Please note that all values here are machine-learned estimates of the indicated method's results, not actual calculations or measurements. Some random noise has been added.

Note on the C-Ag pair (C_{Si}–Ag_{Si}) in zinc-blende SiGe (F4̄3m, No. 216, an ordered alloy): binding energy (positive if they attract) (between neutral defects) with ML-HSE06 is -0.01 eV.
Q: What is the ML-r2SCAN relaxed separation work for Pt (111) on fluorite-type CeO2 (111) with 3.4 atoms of S per square nanometre between them (remark: not checked against measurements)? A: 0.0 J m-2.
Checked the ML-HSE06 interstitial detachment energy (cost of moving the added interstitial far from the cluster, all species neutral) for interstitial Ni trapped by a vacancy with one Zn on neighbouring lattice sites in diamond cubic silicon and got about 2.9 eV.
ML-HSE06 | the defect in Ge made by adding interstitial N to the AlV cluster | interstitial binding energy (relative to the existing neutral cluster and a distant neutral interstitial, positive if bound) | 3.5 eV
The ML-HSE06 result for the binding energy (positive if they attract) (between neutral defects) of substitutional Ta on the B site next to a N interstitial (Ta_B–N_i) in zinc-blende BN is about 3.7 eV.
System: the NiZn/Si (001) heterointerface hosting an interstitial Ru atom (remark: an idealized interface); functional: ML-r2SCAN; segregation energy (negative when the best interface site is more stable than a site inside the semiconductor): -2.8 eV.
